Values estimated by a neural network (not first-principles results)

La6CoNiAg2 (space group R-3) / ML-r²SCAN / plasma frequency 2.41 eV
La3YGa4 (space group #221) / ML-r²SCAN, from the Fermi surface / mean plasma frequency 3.49 eV
Hf4NiCuSb2 (space group #6) / ML-r²SCAN / plasma frequency 3.07 eV
Mg4Sn5SbAu2 (space group #123) / ML-r²SCAN / plasma frequency 6.02 eV
MnIrAl2 (space group #123) / ML-r²SCAN / plasma frequency 4.62 eV
Ba3HfScBi3Te (space group #139) / ML-r²SCAN / plasma frequency 1.94 eV
Nb3Ni2Zn3 (space group C2/m) / ML-r²SCAN / plasma frequency 3.45 eV
Ta3WRu2 (space group #123) / ML-r²SCAN / plasma frequency 4.27 eV
AlZn11Ga (space group #12) / ML-r²SCAN / plasma frequency 7.17 eV
Ba3ScAl3Re (space group #12) / ML-r²SCAN / plasma frequency 2.03 eV
La2Al3AgSn4 (space group P-4m2) / ML-r²SCAN / plasma frequency 4.31 eV
La6RhAu2 (space group P21/c) / ML-r²SCAN / plasma frequency 1.79 eV